LaHfNiAu (space group F-43m) | ML-DFT (r2SCAN) | reflectance at the dip minimum 43.4 %
Sr3Si2Ge2 (space group C2/m) | ML-DFT (r2SCAN) | reflectance at the dip minimum 36.7 %
LiZn4 (space group I4/m) | ML-DFT (r2SCAN) | reflectance at the dip minimum 70.0 %
Mn2MgC (space group R-3m) | ML-DFT (r2SCAN) | reflectance at the dip minimum 40.9 %
CaMg4Ga2 (space group P4_2/mnm) | ML-DFT (r2SCAN) | reflectance at the dip minimum 64.0 %
YZr12P6C2N3 (space group P-3m1) | ML-DFT (r2SCAN) | reflectance at the dip minimum 39.7 %
PrAu2Pd (space group Fm-3m) | ML-DFT (r2SCAN) | reflectance at the dip minimum 39.0 %
La8Ir4Y (space group R-3m) | ML-DFT (r2SCAN) | reflectance at the dip minimum 35.3 %